Compound & Symmetry & Method & Result \\
\hline
Pd$_3$In$_3$Bi$_2$ & C2/c & ML-hybrid DFT (HSE06) & estimated band gap 0.00 eV \\
Ta$_6$Cr$_3$Ga$_3$NiIr$_5$ & I4/mmm & ML-DFT (r2SCAN) & ΔH$_f$ -0.46 eV atom⁻¹ \\